Machine-learning estimates, not calculations

{"formula": "film of BaNb₄O₆(001) on triiron aluminide (100)", "xc": "ML-estimated r²SCAN+rVV10", "work of separation (WoS) [J/m2]": 2.98}
{"formula": "film of rhodium silicide (100) on tantalum monoboride (010)", "xc": "ML-estimated r²SCAN+rVV10", "work of separation (WoS) [J/m2]": 4.78}
{"formula": "Pm-3m ThRh3(111) on Fd-3m Ge(110)", "xc": "ML-estimated r²SCAN+rVV10", "remark": "this method failed a lab check: work of separation", "work of separation (WoS) [J/m2]": 3.15}
{"formula": "Fd-3m HfW2(100) on Fm-3m HoAs(100)", "xc": "ML-estimated r²SCAN+rVV10", "work of separation (WoS) [J/m2]": 2.55}
{"formula": "film of thorium(110) on trimolybdenum silicide (110)", "xc": "ML-estimated r²SCAN+rVV10", "work of separation (WoS) [J/m2]": 3.72}
{"formula": "film of TbMg(111) on tantalum pentoxide (100)", "xc": "ML-estimated r²SCAN+rVV10", "remark": "this method failed a lab check: work of separation", "work of separation (WoS) [J/m2]": 2.39}
{"formula": "film of distrontium silicide (001) on manganese titanate (011̄2)", "xc": "ML-estimated r²SCAN+rVV10", "work of separation (WoS) [J/m2]": 1.3}
{"formula": "Fm-3m Mg2Sn(110) on P212121 BeO2H2(001)", "xc": "ML-estimated r²SCAN+rVV10", "work of separation (WoS) [J/m2]": 0.83}